# Surrogate-model predictions for known or invented materials

Ni3Cr4O6F6 [I-43m], neutral F vacancy, F-rich / ML-r2SCAN+U / energy of formation: 5.38 eV
LaIrAl [P-62m], neutral Al vacancy, Al-rich / ML-r²SCAN / energy of formation: 2.08 eV
Ba2NiMoO6 [Fm-3m, cubic], neutral V(O), under oxygen-rich conditions / ML-r²SCAN / energy of formation: 4.78 eV
Na12WNp3O16 [R3m, rhombohedral], neutral V(O), under oxygen-rich conditions / ML-r²SCAN / energy of formation: 5.12 eV
La3Mg2In3 [Immm, orthorhombic], neutral V(Mg), under magnesium-rich conditions / ML-r²SCAN / energy of formation: 0.92 eV
Ba2Ca2Sn3O10 [Cmce, orthorhombic], neutral V(O), under oxygen-rich conditions / ML-r²SCAN / energy of formation: 4.18 eV
PbNb2O6 [P21/c], neutral O vacancy, O-rich / ML-r²SCAN / energy of formation: 5.03 eV
Ca6Al4Tl3AgHg2S16 [I-4, tetragonal], neutral V(Ag), under silver-rich conditions / ML-r²SCAN / energy of formation: 0.94 eV
ReCo5 [P-62m, hexagonal], neutral V(Co), under cobalt-rich conditions / ML-r²SCAN / energy of formation: 1.66 eV
LaGdTi2O7 [P2_1, monoclinic], neutral V(O), under oxygen-rich conditions / ML-r²SCAN / energy of formation: 5.66 eV
Zr3Ir2Cu [Cmmm, orthorhombic], neutral V(Zr), under zirconium-rich conditions / ML-r²SCAN / energy of formation: 1.77 eV
Al5MnRh6 [Cmmm], neutral Rh vacancy, Rh-rich / ML-r²SCAN / energy of formation: 2.12 eV
NdZr2Ni12P9 [R-3m, rhombohedral], neutral V(Zr), under zirconium-rich conditions / ML-r²SCAN / energy of formation: 3.08 eV
Hf3ON [R3c, rhombohedral], neutral V(O), under oxygen-rich conditions / ML-r²SCAN / energy of formation: 5.12 eV
PdScS2 [R-3m], neutral S vacancy, S-rich / ML-r²SCAN / energy of formation: 1.97 eV
Ti12TaSn3 [Pmmm, orthorhombic], neutral V(Ta), under tantalum-rich conditions / ML-r²SCAN / energy of formation: 2.49 eV
Pd3Te2 [R-3m], neutral Te vacancy, Te-rich / ML-r²SCAN / energy of formation: 1.75 eV
Nb25Pd27Sn26 [R3, rhombohedral], neutral V(Sn), under tin-rich conditions / ML-r²SCAN / energy of formation: 3.16 eV
Na2Ba3HgAs2Te2 [P-3m1], neutral Te vacancy, Te-rich / ML-r²SCAN / energy of formation: 4.09 eV
Ti3Ge [P4_2/n, tetragonal], neutral V(Ge), under germanium-rich conditions / ML-r²SCAN / energy of formation: 4.00 eV
SrZnPF [P4/nmm, tetragonal], neutral V(Zn), under zinc-rich conditions / ML-r²SCAN / energy of formation: 1.97 eV
LiBaVO4 [R3], neutral O vacancy, O-rich / ML-r²SCAN / energy of formation: 5.54 eV
Mg4Ta2O9 [P-3c1], neutral O vacancy, O-rich / ML-r²SCAN / energy of formation: 6.64 eV
ZnSi6N6 [P-1, triclinic], neutral V(N), under nitrogen-rich conditions / ML-r²SCAN / energy of formation: 4.48 eV